# A fitted model's guesses for materials that may not exist (not simulated directly)

- Fe₆PtY₁₂ (Im3̄, No. 204): ML-r2SCAN predicted band gap 0.00 eV